Surrogate-model predictions

Formula; Method; Interface separation energy [J/m²]
Cs2O(10-14) [R-3m]/TiPtGe(100) [F-43m] interface; ML-estimated r²SCAN+rVV10; 1.1